Estimates, from a fitted model

Columns: ML-estimated band gap E_g [eV]; ML-estimated thermal conductivity k [W/(m K)]; ML-estimated static relative permittivity
Ca3BCNI2 2.75, 2.15, 9
Sr5CuB2Se3O15 3.02, 1.66, 8
Al2SiPbSe6 2.29, 0.74, 18
CsPb2Cl3.93Br1.07 4.25, 0.332, 22
ZnAl2Te3O 2.19, 1.72, 10
Al0.72Ga0.28P 2.44, 27.0, 10
SnO0.75S1.25 2.32, 4.87, 13
Cs2Sn0.99In0.01I5.95 1.28, 0.434, 8